ML-r²SCAN+U+rVV10 and HSE06 gives CaMnCl4 (calcium manganese chloride) (P2/c, monoclinic) a low-frequency dielectric constant of 7.
ML-r2SCAN meta-GGA predicts that Bi2Cu2O2SeS (P4mm, tetragonal) has a low-frequency dielectric constant of 109.